Estimated by a model fitted to DFT

orthorhombic CaPtO₃(110) on monoclinic InTaO₄(110) by estimated r²SCAN+rVV10 -> work of separation 2.77 J/m²
rhombohedral ZrCl₂(0001) on tetragonal LaSF(001) by estimated r²SCAN+rVV10 -> work of separation 0.23 J/m²
cubic ThN(100) on orthorhombic SrGd₂O₄(001) by estimated r²SCAN+rVV10 (remark: this method failed a lab check: work of separation) -> work of separation 1.45 J/m²
cubic Nb₃Te(100) on cubic Si(100) by estimated r²SCAN+rVV10 (remark: this method failed a lab check: work of separation) -> work of separation 3.39 J/m²